formula & functional & remark & estimated optical band gap E$_g$ from the Tauc plot [eV] \\
\hline
a-Ti–Si–Te–Se (35 at.% Ti, 36 at.% Si, 13 at.% Te and 16 at.% Se) & ML-r2SCAN with HSE06's shift & a learned potential made the glass; this method failed a lab check & 1.9 \\
a-Ge–Sb–Te–Se (40 at.% Ge, 6 at.% Sb, 34 at.% Te and 20 at.% Se) & ML-r2SCAN with HSE06's shift & a learned potential made the glass; this method failed a lab check & 0.5 \\
amorphous Si60Zr40 oxynitride with 18% N & ML-r2SCAN with HSE06's shift & a learned potential made the glass; this method failed a lab check & 4.3 \\
a-Ga–In–Te (22 at.% Ga, 21 at.% In and 57 at.% Te) & ML-r2SCAN with HSE06's shift & a learned potential made the glass; this method failed a lab check & 0.9 \\
amorphous Si42Al30Mg28 oxide & ML-r2SCAN with HSE06's shift & a learned potential made the glass; this method failed a lab check & 5.9 \\
a-Ge–Sb–Se (10 at.% Ge, 66 at.% Sb and 24 at.% Se) & ML-r2SCAN with HSE06's shift & a learned potential made the glass; this method failed a lab check & 0.3 \\
a-SiTaAlO$_x$ (Si:Ta:Al = 79:11:10) & ML-r2SCAN with HSE06's shift & a learned potential made the glass; this method failed a lab check & 5.5 \\
a-Hf$_{0.75}$Sc$_{0.16}$Ge$_{0.09}$O$_x$ & ML-r2SCAN with HSE06's shift & a learned potential made the glass; this method failed a lab check & 5.4 \\
amorphous Co61Nb20Al19 oxide & ML-r2SCAN with HSE06's shift & a learned potential made the glass; this method failed a lab check & 4.0 \\
a-Al$_{0.64}$Si$_{0.18}$Zr$_{0.18}$O$_x$ & ML-r2SCAN with HSE06's shift & a learned potential made the glass; this method failed a lab check & 5.6 \\
amorphous Zr55Si31La14 oxynitride with 28% N & ML-r2SCAN with HSE06's shift & a learned potential made the glass; this method failed a lab check & 3.8 \\
a-Na–Ge–Se–S (24 at.% Na, 12 at.% Ge, 27 at.% Se and 37 at.% S) & ML-r2SCAN with HSE06's shift & a learned potential made the glass; this method failed a lab check & 2.2 \\